Predictions of a model fitted to DFT for known or invented materials (not calculations):

amorphous Si3Te6Se by ML-r2SCAN+rVV10 (remark: a learned potential made the glass) => formation energy E_f 0.0 eV per atom
AlH5C6OCl2 (P-1) by ML-r2SCAN+rVV10 => hole effective mass 5 m0
amorphous SiO2/HfO2 with an oxide layer of 75% Ga and 25% Ca by ML-r2SCAN meta-GGA (remark: a learned potential made the glass; this method failed a lab check; the HfO2 is largely crystalline) => threshold-voltage change (ΔVTH) -0.21 V
largely disordered Ba3Ir in contact with Al2O3, with 7 O/nm² at the interface by ML-r2SCAN meta-GGA (remark: a learned potential made the glass) => work per unit area to separate the interface without relaxation 2.3 J m⁻²
WMoYEuO9 (Pnma) by ML-r2SCAN meta-GGA => hole effective mass 8 m0
Ni6CuZnBe4Ge2 (C2/m) by ML-r2SCAN meta-GGA => bulk elastic modulus 178 GPa
bilayer CaS by ML-r2SCAN+rVV10 (remark: this method failed a lab check) => reversible work of separation per unit interface area 0.32 J m⁻²
AlN(000-1)/Rh2Ge interface by ML-r2SCAN with HSE06 band edges (remark: this method failed a lab check) => Schottky barrier height for electrons 3.3 eV
BaNdCaO5B (P4bm) by ML-HSE06 hybrid DFT => ε_inf 3.4
magnesium oxide (P6_3mc), vacant Mg site (Va(Mg)) by ML-PBE0 (remark: further charges may be stable) => acceptor ionization energy (0/-) 2.1 eV
cubic In2O3(110) with an orthorhombic MoP2(111) overlayer by ML-r2SCAN+rVV10 with HSE06 band edges (remark: this method failed a lab check) => Schottky barrier height for electrons -0.3 eV
monolayer phosphorene on a Pd(110) electrode by ML-r2SCAN+rVV10 => energy per unit area to separate the interface into unrelaxed slabs 3.3 J m⁻²
Ir2RuGe7 (001) surface (I4/mmm) by ML-r2SCAN meta-GGA => vacuum work function 4.6 eV
HgNa2SiO4 (I-4) by ML-r2SCAN meta-GGA => predicted band-gap energy 2.0 eV
YPt2In (P63/mmc), neutral Pt vacancy, Pt-rich by ML-r2SCAN meta-GGA => E_form 1.5 eV
cubic GeTe(111)/orthorhombic V2MoO8(010) heterojunction by ML-r2SCAN+rVV10 with HSE06 band edges => valence band offset of the film with respect to the substrate 2.0 eV
GeI4O12 (P-1) by ML-r2SCAN+rVV10 => rigidity modulus 27 GPa
HfTh2N (Cmmm), (100) surface by ML-RPBE => N adsorption energy (RPBE) -2.6 eV
AlBiBa2O6 (P2_1/m) by ML-r2SCAN meta-GGA => rigidity modulus 65 GPa
strontium gallate (Pnma) by ML-r2SCAN meta-GGA => Tr(κL)/3 of the isotopically pure material at 300 K (BTE, r2SCAN functional) 7 W/m·K
6H-SiC(000-1)/SnP3 interface by ML-r2SCAN with HSE06 band edges (remark: this method failed a lab check) => Schottky barrier height for electrons 0.6 eV
Ga2Ca (Imma) by ML-r2SCAN meta-GGA => electrical resistivity at 300 K 24 μΩ-cm
Ti3Ta3Zr8C3N13 (C2) by ML-r2SCAN meta-GGA => ΔHf -1.6 eV per atom
GeSi2Se6 (P6_322) by ML-r2SCAN meta-GGA => hole effective mass 1.6 m0